## Zr2Pd on Si(001), with segregated Cl
ML-DFT-r2SCAN results
interface energy: -0.55 J/m²

## SbTe (2L)
ML-r2SCAN+rVV10 results
remark: this method failed a lab check
work of separation: 0.341 J/m²

## SrCaF4 (Cmc21), (100) surface
ML-r2SCAN+rVV10 results
surface energy: 0.67 J/m2

## In0.5625Al0.4375As0.1875P0.8125/Zn0.875Mg0.125S0.0625Se0.9375 on Ge(001)
ML-HSE06 with spin–orbit coupling results
remark: this method failed a lab check
electron barrier from the first layer into the second: -0.19 eV

## junction between AlGaP (12.5% Al) and Al₀.₉₃₇₅Ga₀.₀₆₂₅As₀.₇₅Sb₀.₂₅, coherently strained to (001)-oriented In₀.₀₆₂₅Al₀.₉₃₇₅P
ML-HSE06 with spin–orbit coupling results
remark: this method failed a lab check
hole barrier from the first layer into the second: -0.66 eV

## Li₂Nb₂Mo₂S₉O₃ (No. 2)
ML-DFT-HSE06 results
static permittivity: 10.1

## Ag2ZnGa2S5 (Cm), (010) surface
ML-DFT-r2SCAN results
ionization energy: 5.98 eV

## Ca7Ba4Sb4Te5 (P-3m1), neutral Te vacancy, Te-rich
ML-r2SCAN+rVV10 results
defect formation energy: 4.62 eV

## H₈C₉S₂N₂ (No. 4)
ML-r2SCAN+rVV10 results
mean electron mass: 5.2 m_e

## VSb₂/Ga₂AsP(110) contact
ML-DFT-r2SCAN results
interface energy: 0.90 J/m²

## ordered Zr₀.₅Ti₀.₅O₂ (No. 13), aluminum substitutional on titanium (Al(Ti)), optimal growth conditions for forming the defect
ML-r2SCAN with HSE06 band edges results
remark: further charges may be stable
formation energy with Fermi level in mid gap: 0.33 eV

## Ti₃RuTe₆ (No. 148)
ML-DFT-r2SCAN results
bulk modulus: 60 GPa